Estimated by a model fitted to DFT

crystal & functional & remark & result \\
\hline
monoclinic HfO2(111)/tetragonal AlInAs2(100) [zincblende (110)] stack & ML-estimated r²SCAN+rVV10 & - & separation work 1.2 J/m^2 \\
P63/mmc MoS2(0001) on P63/mmc BN(0001) & ML-estimated r²SCAN+rVV10 & - & separation work 0.3 J/m^2 \\
fluorite-type HgF2(111)/trigonal SrSb2O6(11-20) stack & ML-estimated r²SCAN+rVV10 & - & separation work 1.8 J/m^2 \\
BeAl2O4(100)/Mg(0001) interface & ML-estimated r²SCAN+rVV10 & this method failed a lab check: a work of adhesion's change between two substrates & ideal work of separation (W_sep) 1.7 J/m^2 \\
corundum-structured Al2O3(01−12)/Cu3Au(111) interface & ML-estimated r²SCAN+rVV10 & this method failed a lab check: a work of adhesion's change between two substrates & ideal work of separation (W_sep) 1.2 J/m^2 \\
Fm-3m Au(110) on P21/m TaSe3(001) & ML-estimated r²SCAN+rVV10 & - & separation work 1.1 J/m^2 \\
tetragonal Cs2HgO2(110)/post-perovskite CaPtO3(010) stack & ML-estimated r²SCAN+rVV10 & - & separation work 1.4 J/m^2 \\
tetragonal CdSnP2(110)/cubic CdS(110) stack & ML-estimated r²SCAN+rVV10 & - & separation work 1.3 J/m^2 \\
Ti-terminated Ti2GaC(0001)/Rh(111) interface & ML-estimated r²SCAN+rVV10 & this method has passed no lab check, and failed one on pairs that react & ideal work of separation (W_sep) 6 J/m^2 \\
fcc Cu(100)/orthorhombic HfTe5(021) stack & ML-estimated r²SCAN+rVV10 & - & separation work 1.3 J/m^2 \\
rhombohedral Sb(01-15)/tetragonal CoGa3(111) stack & ML-estimated r²SCAN+rVV10 & - & separation work 1.2 J/m^2 \\
Cmcm YGe(001) on Pm-3m SmRh(110) & ML-estimated r²SCAN+rVV10 & - & separation work 2.1 J/m^2 \\
P4/nmm ZrSiSe(001) on P21/m Nb2Se3(10-1) & ML-estimated r²SCAN+rVV10 & - & separation work 0.3 J/m^2 \\
rhombohedral Bi(01-12)/cubic ScS(100) stack & ML-estimated r²SCAN+rVV10 & - & separation work 0.8 J/m^2 \\
Nb2O5(100)/Ir(111) interface & ML-estimated r²SCAN+rVV10 & this method failed a lab check: a work of adhesion's change between two substrates & ideal work of separation (W_sep) 1.3 J/m^2 \\
hexagonal La(0001)/hexagonal YGa2(0001) stack & ML-estimated r²SCAN+rVV10 & - & separation work 2.7 J/m^2 \\
Fm-3m HoS(100) on R-3m Sr2NBr(10-11) & ML-estimated r²SCAN+rVV10 & this method failed a lab check: work of separation & separation work 0.7 J/m^2 \\
Bi2O3(010)/Pb(111) interface & ML-estimated r²SCAN+rVV10 & this method failed a lab check: a work of adhesion's change between two substrates & ideal work of separation (W_sep) 0.5 J/m^2 \\
Imma BaAg2(011) on P212121 BeO2H2(011) & ML-estimated r²SCAN+rVV10 & this method failed a lab check: work of separation & separation work 0.6 J/m^2 \\
tetragonal MnPd(110)/hexagonal CaIn2P2(10-10) stack & ML-estimated r²SCAN+rVV10 & this method failed a lab check: work of separation & separation work 1.6 J/m^2 \\
Pnma CsPbBr3(010) on F-43m ZnSe(110) & ML-estimated r²SCAN+rVV10 & - & separation work 0.4 J/m^2 \\
cubic TbHg(100)/cubic TiRu(110) stack & ML-estimated r²SCAN+rVV10 & - & separation work 3.3 J/m^2 \\
cubic Laves phase NdPt2(110)/tetragonal Ba4Sb2O(001) stack & ML-estimated r²SCAN+rVV10 & this method failed a lab check: work of separation & separation work 1.5 J/m^2 \\
P4/mmm TiAl(001) on R-3m Ba3As2O8(0001) & ML-estimated r²SCAN+rVV10 & this method failed a lab check: work of separation & separation work 0.4 J/m^2 \\
I4/mmm Pt2Si(112) on P63/mmc Zn(0001) & ML-estimated r²SCAN+rVV10 & - & separation work 2.2 J/m^2 \\
cubic BaMoO3(110)/tetragonal BaTe2(112) stack & ML-estimated r²SCAN+rVV10 & this method failed a lab check: work of separation & separation work 1 J/m^2 \\
cubic ScPt(111)/MoSi2-type OsAl2(101) stack & ML-estimated r²SCAN+rVV10 & this method failed a lab check: work of separation & separation work 3.6 J/m^2 \\
tetragonal Hf3Ge(100)/orthorhombic GeSe(001) stack & ML-estimated r²SCAN+rVV10 & this method failed a lab check: work of separation & separation work 2.7 J/m^2 \\
trigonal Ni2In3(10-10)/cubic CoSi2(110) stack & ML-estimated r²SCAN+rVV10 & - & separation work 2.7 J/m^2 \\
orthorhombic PdSi(101)/cubic Mo3Si(100) stack & ML-estimated r²SCAN+rVV10 & - & separation work 3.8 J/m^2 \\
Fd-3m LaRh2(100) on C2221 Y3TaO7(010) & ML-estimated r²SCAN+rVV10 & this method failed a lab check: work of separation & separation work 2.3 J/m^2 \\
Im-3m Cs(110) on I4/mcm Hf2Si(101) & ML-estimated r²SCAN+rVV10 & - & separation work 0.7 J/m^2 \\